Machine-learning estimates, not calculations

1. cubic manganese(II) oxide (100) covered by hcp erbium(0001): ML-predicted r2SCAN+rVV10 (remark: this method failed a lab check: work of separation) ideal work of separation (W_sep) 2.21 J/m^2
2. P-6m2 MoP(10-11) on P63/mmc Zr2N2S(0001): ML-predicted r2SCAN+rVV10 (remark: this method failed a lab check: work of separation) ideal work of separation (W_sep) 2.46 J/m^2